A machine-learned model estimated all of the following values to approximate the stated functional; they are not calculations or measurements. Some random noise has been added.

For a nearest-neighbor F_C–Be_Si pair in 3C-silicon carbide, ML-estimated HSE06 gives the binding energy (positive if they attract) (between neutral defects) as 5.02 eV.
Note that the ML-estimated HSE06 pairing energy (positive means attraction) for neutral pair from neutral constituents for interstitial Cr next to Se replacing S in 2H-tungsten disulfide (#194) is 0.32 eV.
The association energy (neutral defects, > 0 is attractive) that ML-estimated HSE06 assigns to Ge on Ca's site next to interstitial Nb in CaF2 (Fm-3m) is 1.97 eV.
System: the Ag(001)/rutile-structured IrO2(101) boundary decorated with Cr at 7.1 atoms per nm² (remark: not checked against measurements); functional: ML-estimated r²SCAN; interfacial work of separation (both surfaces relaxed, impurity retained by the one that binds it more strongly): 1.5 J/m2.
At the ML-estimated HSE06 level, the complex binding energy (isolated defects minus complex) for neutral defects for As on Al's site next to W on Al's site in theta-Al2O3 (C2/m) is about 1.28 eV.
For the Ru(0001)/HfO2(001) (baddeleyite type) boundary decorated with N at 1/3 monolayer coverage (remark: not checked against measurements), the ML-estimated r²SCAN relaxed work of separation (impurity left on the energetically preferred surface) is about 1.1 J/m2.
Our ML-estimated HSE06 estimate of the binding energy (positive if they attract) (between neutral defects) for H_Te–W_Zn in zinc-blende ZnTe is 0.83 eV.
Result for Cd on Ge's site next to Ni on Ge's site in diamond-cubic Ge (Fd-3m), ML-estimated HSE06 level, pair binding energy (> 0 is attractive) for neutral defects: 0.62 eV.
The value we adopt for the ML-estimated HSE06 binding energy E_b (neutral defects, energy cost of separating the pair) of Cu on Si's site next to Ru on Ge's site in zinc-blende SiGe (F-43m, an ordered alloy) is about 0.4 eV.
With exchange and correlation described by ML-estimated HSE06, the association energy (isolated defects minus complex) for neutral pair from neutral constituents for the O_i–Ag_C complex in C (Fd-3m) is 1.9 eV.
With ML-estimated r²SCAN, the interfacial segregation energy for a single Zn atom replacing Si at the interface of Re2P (relaxed from COD 9009204) on Si(001) (remark: an idealized interface) is -1.9 eV.
When a layer of W(110) on a substrate of B-terminated CuAl2-structured Mo2B(001) with 3.3 atoms/nm² of H sandwiched between them (remark: not checked against measurements) is treated with ML-estimated r²SCAN, the relaxed work of adhesion is about 4.6 J/m2.
When an overlayer of CoAl(110) on Ta-terminated TaN(10-11) (tungsten carbide type) with C at a dose of 1.2e15 cm^-2 at the buried interface (remark: this method has passed no lab check, and failed one on pairs that react) is treated with ML-estimated r2SCAN+rVV10, the relaxed film-substrate work of separation is 3.8 J/m2.
For the Cu_Ge–Fe_Ge complex in Ge (germanium), we find the ML-estimated HSE06 Eb for neutral defects (> 0 is attractive) to be about 0.2 eV.
The best-site segregation energy that ML-estimated r²SCAN assigns to a single C atom replacing Si in the interfacial region of NbB2/Si(110) (remark: an idealized interface) is -0.9 eV.
